cubic BaHf2SiNi2Au (P-43m) by ML-DFT-r2SCAN → total DOS at the Fermi energy calculated with SOC 0.510 per eV per atom
amorphous ZnO-Nb2O5-SiO2 (molar ratio 63.6:13.6:22.7) by ML-r2SCAN+rVV10 (remark: a learned potential made the glass) → bond length (mean) 1.917 Å